Estimates for ideal, clean interfaces

We ran ML-estimated r2SCAN+rVV10 on the monoclinic Co2Al9(001)/bcc Mo(100) interface and found that its ideal work of separation (W_sep) is 4.89 J/m^2.
We ran ML-estimated r2SCAN+rVV10 on the bcc Ta(111)/D03 Fe3Al(110) interface and found that its ideal work of separation (W_sep) is 4.17 J/m^2.
We ran ML-estimated r2SCAN+rVV10 on the cubic YZn(110)/WC-type ZrTe(10-11) interface and found that its ideal work of separation (W_sep) is 2.05 J/m^2.
We ran ML-estimated r2SCAN+rVV10 on the cubic SrMg(110)/1T-PtTe2(0001) interface and found that its ideal work of separation (W_sep) is 1.34 J/m^2.
When the rhombohedral Ti5Al2C3(0001)/trigonal Ta2C(10-10) interface is calculated with ML-estimated r2SCAN+rVV10, the ideal work of separation (W_sep) is 5.84 J/m^2.
When the cubic TiRu(111)/cubic ZnS(110) interface is calculated with ML-estimated r2SCAN+rVV10 (remark: this method failed a lab check: work of separation), the ideal work of separation (W_sep) is 2.25 J/m^2.
When the hexagonal WC(10-10)/cubic RuS2(100) interface is calculated with ML-estimated r2SCAN+rVV10 (remark: this method failed a lab check: work of separation), the ideal work of separation (W_sep) is 2.35 J/m^2.
When the cubic PtAl(111)/hexagonal InN(10-10) interface is calculated with ML-estimated r2SCAN+rVV10 (remark: this method failed a lab check: work of separation), the ideal work of separation (W_sep) is 2.81 J/m^2.
When the orthorhombic Ir2Si(001)/rock-salt LiH(100) interface is calculated with ML-estimated r2SCAN+rVV10 (remark: this method failed a lab check: work of separation), the ideal work of separation (W_sep) is 1.38 J/m^2.
When the rock-salt ErAs(100)/tetragonal TiSb2(110) interface is calculated with ML-estimated r2SCAN+rVV10, the ideal work of separation (W_sep) is 1.07 J/m^2.
We ran ML-estimated r2SCAN+rVV10 on Pm-3m YZn(110) on Pm-3m CoGa(111) and found that its ideal work of separation (W_sep) is 3.68 J/m^2.
When the hexagonal Ti2InN(0001)/rhombohedral GeTe(11-20) interface is calculated with ML-estimated r2SCAN+rVV10 (remark: this method failed a lab check: work of separation), the ideal work of separation (W_sep) is 2.82 J/m^2.
When the tetragonal FePt(001)/tetragonal ZnSiAs2(110) interface is calculated with ML-estimated r2SCAN+rVV10 (remark: this method failed a lab check: work of separation), the ideal work of separation (W_sep) is 3.09 J/m^2.
When the cubic Pd3Sn(111)/hexagonal perovskite Ba5Nb4O15(0001) interface is calculated with ML-estimated r2SCAN+rVV10 (remark: this method failed a lab check: work of separation), the ideal work of separation (W_sep) is 0.82 J/m^2.
When the cubic CoSi(110)/tetragonal Ti5Te4(110) interface is calculated with ML-estimated r2SCAN+rVV10, the ideal work of separation (W_sep) is 1.21 J/m^2.
We ran ML-estimated r2SCAN+rVV10 on C2/c Cu6Sn5(110) on I4/mmm Mn2Au(103) and found that its ideal work of separation (W_sep) is 2.11 J/m^2.
We ran ML-estimated r2SCAN+rVV10 on the cubic NaCl(110)/cubic ZnS(110) interface and found that its ideal work of separation (W_sep) is 0.74 J/m^2.
We ran ML-estimated r2SCAN+rVV10 on Pm-3m MgAg(110) on I41/a BaWO4(001) (remark: this method failed a lab check: work of separation) and found that its ideal work of separation (W_sep) is 0.7 J/m^2.
We ran ML-estimated r2SCAN+rVV10 on the hexagonal LaCu2(10-11)/tetragonal Zr3Ge(100) interface and found that its ideal work of separation (W_sep) is 2.52 J/m^2.
When Fm-3m CoSi2(110) on Pnma Ru2Si(100) is calculated with ML-estimated r2SCAN+rVV10, the ideal work of separation (W_sep) is 4.5 J/m^2.
When P63/mmc Sr(10-11) on P4/mbm Ta3B2(110) is calculated with ML-estimated r2SCAN+rVV10, the ideal work of separation (W_sep) is 2.29 J/m^2.
When the antiperovskite Ti3AlN(110)/orthorhombic Cr3C2(101) interface is calculated with ML-estimated r2SCAN+rVV10, the ideal work of separation (W_sep) is 6.05 J/m^2.
When the hexagonal Ru(10-11)/orthorhombic SiS2(010) interface is calculated with ML-estimated r2SCAN+rVV10 (remark: this method failed a lab check: work of separation), the ideal work of separation (W_sep) is 2.26 J/m^2.
When the CuAu(101)/fluorite-type BaF2(110) interface is calculated with ML-estimated r2SCAN+rVV10 (remark: this method failed a lab check: a work of adhesion's change between two substrates), the separation work is 0.44 J/m^2.